Surrogate-model predictions for materials that may not exist (not first-principles results)

Cs₃ZnGeSb₂P₃ (#2) by ML-r²SCAN+rVV10 → κ_ph,min 0.30 W/m·K